crystal, space group, theory, estimated band gap E_g [eV]
CaPt3O6, Immm, ML-r2SCAN, 0.00